Surrogate-model predictions

## monoclinic HfO2 (space group P21/c), Cu_Hf substitutional defect adjacent to La at a site normally held by Hf
estimated HSE06 results
binding energy for Cu_Hf(0) + La_Hf(0) → Cu_Hf–La_Hf(0): 1.47 eV

## Si-I, substitutional P on the Si sublattice next to a Na interstitial
ML-estimated HSE06 results
remark: shallow levels aren't counted
energy of the +2/0 transition above the valence band top: 0.84 eV

## cubic diamond (C), F on C's site next to Zn on C's site
ML-HSE06 results
remark: shallow levels aren't counted
+2/+1 charge-state transition energy above the VBM: 0.5 eV

## monoclinic ZrO2, +1 state of diffusing Na interstitials
surrogate HSE06 results
long-range migration barrier: 2.36 eV

## 4H-SiC, first-neighbour pair formed by a vacancy on the Si sublattice and one Na atom in an interstitial position
ML-estimated HSE06 results
remark: shallow levels aren't counted
+1/0 transition level relative to the CBM (downward): 2.79 eV

## sapphire (Al2O3), La on Al's site next to interstitial Fe
estimated HSE06 results
charge-conserving binding energy for La_Al(0) + Fe_i(+3) → La_Al–Fe_i(+3): 0.48 eV